According to ML-HSE06 with spin–orbit coupling, the ZnₓCd₁₋ₓSe (x = 0.6875)/Zn₀.₅₆₂₅Mg₀.₄₃₇₅S₀.₁₈₇₅Se₀.₈₁₂₅ heterojunction (substrate: In₀.₂₅Al₀.₇₅P(001)) (remark: this method failed a lab check) has a valence-band offset (Zn₀.₆₈₇₅Cd₀.₃₁₂₅Se minus Zn₀.₅₆₂₅Mg₀.₄₃₇₅S₀.₁₈₇₅Se₀.₈₁₂₅) of 0.52 eV.
At the ML-r2SCAN level, orthorhombic Hf₂AlGe(111) surface in Cmcm, orthorhombic shows a r2SCAN-calculated fluorine adsorption energy ΔE_F of -2.12 eV.
According to ML-r2SCAN+rVV10, orthorhombic CdSn₅Pt₅Se₂(015) surface in Immm, orthorhombic has a surface formation energy of 0.91 J/m^2.
At the ML-r2SCAN level, tetragonal La₂NiPt₃Al₄ in P-4m2, tetragonal shows a predicted energy band gap of 0.00 eV.
According to ML-r2SCAN+rVV10, HgGa2Se2 in P-6m2 (remark: without LO-TO splitting) has a highest Γ-point phonon frequency of 300 cm-1.
According to ML-r2SCAN+U, monoclinic K₃SrCe₂O₆ in C2/m, monoclinic (remark: without LO-TO splitting) has a highest Γ-point phonon frequency of 457 cm-1.
At the ML-r2SCAN level, monoclinic ZrScAl₂ in P2₁/m, monoclinic shows a predicted energy band gap of 0.00 eV.
According to ML-r2SCAN+rVV10, monoclinic Ba₄AsPBr₂(112) surface in P2/m, monoclinic has a surface formation energy of 0.46 J/m^2.
According to ML-r2SCAN with HSE06's shift, amorphous Sr42Mg37Pb21 oxide (remark: a learned potential made the glass; this method failed a lab check) has a predicted Tauc gap of 3.02 eV.
At the ML-HSE06 level, triclinic CoH₂₄C₂₈N₄O₁₀ in P-1, triclinic shows a predicted energy band gap of 3.17 eV.
According to ML-r2SCAN, a stack with a mixed oxide of cerium (50%) and ytterbium (50%) between amorphous SiO₂ and amorphous HfO₂ (remark: a learned potential made the glass; this method failed a lab check; the HfO2 is largely crystalline) has a threshold-voltage change (ΔVTH) of -0.345 V.
According to an ML model of a learned potential, a-Te₆₀As₂₄Ge₁₀Sb₆ has a ρ of 5.43 g/cm³.
At the ML-r2SCAN level, orthorhombic CaGa₂B₃O₇F₃ in Cmc2₁, orthorhombic (remark: without LO-TO splitting) shows a highest Γ-point phonon frequency of 1416 cm-1.
According to an ML model of the study of adsorption in HSE06+D4 (starting from r2SCAN's structures), the (113) surface of Ni4Al5O in P-4m2 has an adsorption energy of oxygen from HSE06 with the D4 dispersion correction of -0.93 eV.
At the ML-r2SCAN level, a neutral vacancy on the C sublattice in orthorhombic CsWC₂ in Pbcm, orthorhombic (carbon chemical potential at its upper limit) shows a defect formation energy of 1.48 eV.
According to ML-revTPSS, hexagonal Cu₃Ni₂Ag₄ in P6₃/mmc, hexagonal has a formation enthalpy of 0.10 eV per atom.
At the ML-r2SCAN+rVV10 with HSE06 band edges level, monolayer antimonene on an AuAl₂(111) electrode (remark: this method failed a lab check) shows an n-type Schottky barrier of 0.73 eV.
At the ML-r2SCAN+rVV10 level, LaTaO₄(001) deposited on Lu₂WO₆(100) (remark: this method failed a lab check) shows an ideal work of separation (W_sep) of 1.76 J/m^2.
At the ML-r2SCAN+rVV10 level, monolayer WS₂ on a Sb(01-12) electrode shows an unrelaxed work of separation W_sep of 0.35 J/m^2.
At the ML-r2SCAN level, W3Bi on amorphous SiO2 (remark: a learned potential made the glass; this method failed a lab check) shows a gate electrode EWF of 4.10 eV.
According to an ML model of a learned potential, a-SiO₂-Y₂O₃-SrO (molar ratio 93.3:2.6:4.1) has a ρ of 2.39 g/cm³.
At the ML-r2SCAN level, the (001) surface of Zr2Ta4N3 in P42/mnm shows an E_vac − EF of 2.85 eV.
At the ML-r2SCAN+rVV10 level, a-Te₆₂Se₂₂K₁₆ (remark: a learned potential made the glass) shows an energy of formation from the elements of -0.12 eV per atom.
At the ML-r2SCAN level, tetragonal Re₂B(111) surface in P4mm, tetragonal shows an E_vac − EF of 4.97 eV.